Estimated by a model fitted to DFT

Task: estimate the ML-estimated r2SCAN+rVV10 result for cubic Ir(100) on top of orthorhombic PdGe(111).
Answer: work of interfacial separation 4.11 J/m2

Q: What does ML-estimated r2SCAN+rVV10 give for rhombohedral HgIn(01-12) on top of hexagonal V2AlC(0001)?
A: The work of interfacial separation is 3.07 J/m2.

Task: estimate the ML-estimated r2SCAN+rVV10 result for Fm-3m Cu(110) on Cmcm YGe3(001).
Answer: work of interfacial separation 2.47 J/m2

Q: What does ML-estimated r2SCAN+rVV10 give for orthorhombic ZrGe2(021) on top of cubic Au(110)?
A: The work of interfacial separation is 2.23 J/m2.

Task: estimate the ML-estimated r2SCAN+rVV10 result for AlN(11−20) (wurtzite structure) covered by Rh(111) (remark: this method failed its lab check).
Answer: work of separation (WoS) 2.54 J/m2

Task: estimate the ML-estimated r2SCAN+rVV10 result for cubic CoSi2(110) on top of tetragonal Cu2ZnSnS4(100) (remark: this method failed a lab check: work of separation).
Answer: work of interfacial separation 1.67 J/m2

Q: What does ML-estimated r2SCAN+rVV10 give for Be(0001) on Li-ended LiAlO2(101) (γ-LiAlO2 structure) (remark: this method failed a lab check: a work of adhesion's change between two substrates)?
A: The work of separation (WoS) is 0.72 J/m2.

Q: What does ML-estimated r2SCAN+rVV10 give for MoSi2(110) (molybdenum disilicide structure) covered by Na(110) (remark: this method has passed no lab check, and failed one on pairs that react)?
A: The work of separation (WoS) is 1.2 J/m2.

Q: What does ML-estimated r2SCAN+rVV10 give for I4/mcm Zr2Ni(211) on P63/mmc Nb2AlC(0001)?
A: The work of interfacial separation is 4.29 J/m2.

Q: What does ML-estimated r2SCAN+rVV10 give for hexagonal ZrB2(10-11) on top of tetragonal TbAsO4(110) (remark: this method failed a lab check: work of separation)?
A: The work of interfacial separation is 1.72 J/m2.

Q: What does ML-estimated r2SCAN+rVV10 give for trigonal BeF2(10-10) on top of cubic SrCl2(110)?
A: The work of interfacial separation is 0.69 J/m2.

Q: What does ML-estimated r2SCAN+rVV10 give for Fm-3m CdO(100) on Pm-3m SrTiO3(100)?
A: The work of interfacial separation is 1.58 J/m2.

Q: What does ML-estimated r2SCAN+rVV10 give for P-3m1 MgCl2(0001) on Fdd2 PdF4(100)?
A: The work of interfacial separation is 0.26 J/m2.

Task: estimate the ML-estimated r2SCAN+rVV10 result for hexagonal GaN(11-20) on top of rhombohedral Cr2O3(01-12).
Answer: work of interfacial separation 3.07 J/m2

Q: What does ML-estimated r2SCAN+rVV10 give for P63/mmc Ta2AlC(0001) on Fd-3m PrPt2(111)?
A: The work of interfacial separation is 3.96 J/m2.

Q: What does ML-estimated r2SCAN+rVV10 give for Mo2N(001) (anti-anatase structure) covered by Tl(0001) (remark: this method has passed no lab check, and failed one on pairs that react)?
A: The work of separation (WoS) is 1.61 J/m2.

Q: What does ML-estimated r2SCAN+rVV10 give for Fm-3m HfB12(100) on P63/mmc Ru(10-10)?
A: The work of interfacial separation is 5.04 J/m2.

Task: estimate the ML-estimated r2SCAN+rVV10 result for tetragonal BaNb4O6(001) on top of hexagonal YCuO2(11-22) (remark: this method failed a lab check: work of separation).
Answer: work of interfacial separation 1.48 J/m2

Task: estimate the ML-estimated r2SCAN+rVV10 result for K(110) on Ni2B(112) (CuAl2 structure) (remark: this method has passed no lab check, and failed one on pairs that react).
Answer: work of separation (WoS) 1.42 J/m2

Q: What does ML-estimated r2SCAN+rVV10 give for tetragonal W5Si3(100) on top of cubic ZrC(100)?
A: The work of interfacial separation is 3.36 J/m2.

Q: What does ML-estimated r2SCAN+rVV10 give for P63/mmc PtSb(10-11) on Fddd TiGe2(010)?
A: The work of interfacial separation is 2.17 J/m2.

Task: estimate the ML-estimated r2SCAN+rVV10 result for hexagonal Ti3Se4(10-10) on top of cubic SrCl2(110) (remark: this method failed a lab check: work of separation).
Answer: work of interfacial separation 0.89 J/m2

Q: What does ML-estimated r2SCAN+rVV10 give for cubic HfRu(111) on top of tetragonal CaGeN2(001) (remark: this method failed a lab check: work of separation)?
A: The work of interfacial separation is 3.55 J/m2.

Task: estimate the ML-estimated r2SCAN+rVV10 result for Pmmn Cu3Al(100) on Cmcm YGe(001).
Answer: work of interfacial separation 2.08 J/m2